Calculated results with some random noise added

crystal	space group	case	functional	remark	transition level for -2/-3 relative to the VBM [eV]
h-BN	P63/mmc	V_B vacancy	approximate HSE06	v_B(-3) may not be converged; v_B can rearrange into a lower defect	4.18